* SrPtPO6 (P312): ML-r2SCAN meta-GGA (remark: without LO-TO splitting) highest zone-center phonon 816 cm⁻¹